These calculated values have been blurred a little, so none is exact.

System: Al incorporated on the Zn sublattice paired with Na incorporated on the Zn sublattice (Al$_\text{Zn}$–Na$_\text{Zn}$) in zinc(II) oxide (ZnO) (remark: a level of Na_Zn may be missing); functional: approximate HSE06; binding energy E$_{b}$ for neutral defects (positive means attraction): 3.2 eV.
For Nb incorporated on the Mo sublattice paired with P incorporated on the S sublattice (Nb$_\text{Mo}$–P$_\text{S}$) in 2H-molybdenum disulphide (P6$_{3}$/mmc), approximate HSE06 gives the binding energy E$_{b}$ for neutral defects (positive means attraction) as about -0.80 eV.
Question: For Na incorporated on the Cd sublattice paired with P incorporated on the Te sublattice (Na$_\text{Cd}$–P$_\text{Te}$) in cadmium telluride (CdTe) (remark: the host may rearrange around Na_Cd–P_Te(0); a lower state of Na_Cd–P_Te(0) may be missing), what is the binding energy E$_{b}$ for neutral defects (positive means attraction) in approximate HSE06? Answer: about 0.80 eV.
Going by approximate HSE06, the binding energy E$_{b}$ for neutral defects (positive means attraction) for a substitutional Ga impurity paired with a Cu interstitial defect (Ga$_\text{Si}$–Cu$_\text{i}$) in silicon (Si) should be about 1.35 eV.
With the approximate HSE06 functional, the binding energy E$_{b}$ for neutral defects (positive means attraction) for Be on Ga's site next to Si on Ga's site in zinc-blende GaAs (F-43m) works out to 2.22 eV.
As for F on C's site next to Ga on Si's site in 4H-SiC (P63mc), the binding energy E$_{b}$ for neutral defects (positive means attraction) with approximate HSE06 comes out at 3.8 eV.
Modelling La incorporated on the Zr sublattice paired with an O vacancy (La$_\text{Zr}$–V$_\text{O}$) in zirconium orthosilicate (ZrSiO$_{4}$) (I4$_{1}$/amd) with approximate HSE06, one finds that the binding energy E$_{b}$ for neutral defects (positive means attraction) is about 3.20 eV.
The approximate HSE06 binding energy E$_{b}$ for neutral defects (positive means attraction) for O incorporated on the F sublattice paired with a H interstitial defect (O$_\text{F}$–H$_\text{i}$) in calcium fluoride (CaF$_{2}$) (Fm$\bar{3}$m) is 5.3 eV.
At the approximate HSE06 level, the binding energy E$_{b}$ for neutral defects (positive means attraction) for a Ga vacancy paired with a Sb vacancy (V$_\text{Ga}$–V$_\text{Sb}$) in gallium antimonide (GaSb) (remark: v_Sb can rearrange into a lower defect) is 2.72 eV.
At the approximate HSE06 level, the binding energy E$_{b}$ for neutral defects (positive means attraction) for C on Si's site next to N on C's site in 3C-SiC (F-43m) is 0.66 eV.
In approximate HSE06, the binding energy E$_{b}$ for neutral defects (positive means attraction) associated with a H interstitial defect paired with a H interstitial defect (H$_\text{i}$–H$_\text{i}$) in antiferrodistortive STO (remark: sensitive to the host's soft mode; the perfect host can distort, which the reference lacks) is about 0.18 eV.
When Al incorporated on the Si sublattice paired with an O vacancy (Al$_\text{Si}$–V$_\text{O}$) in disilicon dinitride oxide (Si$_{2}$N$_{2}$O) (Cmc2$_{1}$) is treated with approximate HSE06, the binding energy E$_{b}$ for neutral defects (positive means attraction) is 1.87 eV.
